crystal; space group; system; method; percent of heat-carrying phonon scattering due to four-phonon processes
TlTmS2; R-3m; at 300 K; ML-r2SCAN+rVV10; 23.4